Wherever a method is named below, the value is a machine-learned estimate of what it would give, not a calculation or measurement. Some random noise has been added.

The table lists the surrogate r2SCAN+rVV10 relaxed adhesion energy (work per area to split the interface, minimized over which surface keeps the impurity) for Pt(111) on WO3(001) (monoclinic tungsten trioxide type) with Cl at an areal density of 6.5 nm^-2 between them (remark: this method failed a lab check: a work of adhesion's change between two substrates) as 0.5 J m-2.
The predicted interstitial binding energy (relative to the existing neutral cluster and a distant neutral interstitial, positive if bound) for the vacancy-dopant cluster P4V in diamond-cubic Ge (Fd-3m) with an extra N atom between lattice sites attached, using surrogate HSE, is 1.9 eV.
Surrogate HSE | a vacant site bordered by two Ga and two Mg in substitutional positions in diamond cubic Si (remark: all defects neutral) | cumulative binding energy | about 6.43 eV
Question: For an interstitial zinc atom complexed with an interstitial fluorine atom in α-OSn (#129), what is the E_bind (neutral pair from neutral constituents, positive if bound) in surrogate HSE? Answer: 0.9 eV.
In the surrogate HSE description of the Nb_La-P_O associate in rhombohedral perovskite LaAlO3, the association energy (energy released on pairing) for neutral pair from neutral constituents is 5.67 eV.
Here the film-substrate work of separation (including relaxation, with the impurity remaining on the surface where it is more stable) for the Pb(111)/AlF3(01-12) (rhombohedral trifluoride type) interface after the addition of 10.4 atoms/nm² of H (remark: this method failed a lab check: a work of adhesion's change between two substrates) is given by surrogate r2SCAN+rVV10 as 0.3 J m-2.
According to surrogate r²SCAN, the dopant segregation energy (best interface site relative to the semiconductor interior, negative if the interface is preferred) for an interstitial Mn atom at the interface between GdSi2 and Ge(111) (remark: an idealized interface) equals about -3.3 eV.
